Estimates for ideal, clean interfaces

a NiS(10-11)/WC(11-20) junction was studied in estimated r²SCAN+rVV10, where its W_sep equals 3.34 J m-2.
Within estimated r²SCAN+rVV10, a Ta3AlC2(0001)/CaAl4O7(110) junction (remark: this method failed a lab check: work of separation) is found to have a W_sep of 2.04 J m-2.
a Hf3Al3C5(0001)/Zr3Te(101) junction was studied in estimated r²SCAN+rVV10, where its W_sep equals 2.57 J m-2.
a Pr(0001)/RuAl(111) junction was studied in estimated r²SCAN+rVV10, where its W_sep equals 4.1 J m-2.